Rough figures, taken from calculations and perturbed at random.

The table lists the approximate r²SCAN (VASP, unrelaxed, cutoff ev: 450, datasets: semicore) segregation energy E_seg from the bulk for aluminum substituted for silicon at site 5 (next to 2 Ti and 3 Si) in atomic layer 1 of wide sample 9 of an amorphous Ti0.50Si0.50 contact on silicon as -1.05 eV.
We report the approximate r²SCAN (Ansatz, on VASP's structure) segregation energy E_seg from the bulk for boron substituted for silicon at site 5 (next to 1 Ti and 4 Si) in atomic layer 1 of wide sample 6 of an amorphous Ti0.50Si0.50 contact on silicon as about -0.6 eV.
At the approximate r²SCAN (VASP, relaxed, k points: 4) level, the segregation energy E_seg from the bulk for In replacing Si in atomic layer 3 of the interface between amorphous Ti0.50(Si,Ge)0.50 and Si0.5Ge0.5 (site 1, coordinated to 2 Ge and 2 Si, wide sample 1) is -0.34 eV.
Turning to As replacing Si in atomic layer 3 of the interface between amorphous Ti0.50(Si,Ge)0.50 and Si0.5Ge0.5 (site 2, coordinated to 2 Ge and 2 Si, wide sample 10), the approximate HSE06+SOC segregation energy E_seg from the bulk amounts to about -0.9 eV.
The short answer is that the approximate r²SCAN (VASP, relaxed, k points: 4) segregation energy E_seg from the bulk for B for Si in the film (site 11, with 7 Ti and 2 Si as neighbours) at a contact of amorphous Ti0.50Si0.50 on Si, sample 7 is -0.28 eV.
For the C-doped a-Ti0.62Si0.38/Si contact (sample 1, dopant on Si site 7 in the film, coordination 7 Ti + 2 Si), the segregation energy E_seg from the bulk expected from approximate r²SCAN (Ansatz, on VASP's structure) is about 0.02 eV.
We consider the B-doped a-Ti0.50Ge0.50/Ge contact (sample 1, dopant on Ge site 2 in plane 2, with 4 Ge neighbors), for which the approximate r²SCAN (VASP, relaxed) segregation energy E_seg from the bulk is -0.01 eV.
Approximate r²SCAN (Ansatz, on VASP's structure, k points: 4) | Ga substituting for Si in atomic plane 2 of the interface between amorphous Ni0.50(Si,Ge)0.50 and Si0.5Ge0.5 (site 2, coordinated by 2 Ge and 2 Si, sample 1) | segregation energy E_seg from the bulk | about -0.43 eV
We report the approximate r²SCAN (VASP, relaxed, k points: 4, spin orbit: False) segregation energy E_seg from the bulk for the Sb-doped a-Ti0.50Ge0.50/Ge contact (sample 1, dopant on Ge site 1 in plane 5, with 4 Ge neighbors) as -0.3 eV.
Turning to the As-doped a-Ti0.33Si0.67/Si contact (sample 2, dopant on Si site 1 in plane 3, with 4 Si neighbors), the approximate HSE06+SOC segregation energy E_seg from the bulk amounts to about -0.5 eV.
Approximate r²SCAN (Ansatz, on VASP's structure) | the As-doped a-Co0.50Si0.50/Si contact (sample 2, dopant on Si site 2 in plane 4, with 4 Si neighbors) | segregation energy E_seg from the bulk | -0.67 eV
Property: segregation energy E_seg from the bulk; system: interstitial Sb in the amorphous film of an a-Ti0.50Si0.50/Si contact (site 1, 1 Ti and 8 Si neighbors, sample 1); approximate r²SCAN (VASP, relaxed, spin orbit: False) value: -0.53 eV.
Turning to the As-doped a-Y0.33Si0.67/Si contact (sample 4, dopant on Si site 3 in plane 3, with 4 Si neighbors), the approximate HSE06+SOC segregation energy E_seg from the bulk amounts to -0.39 eV.
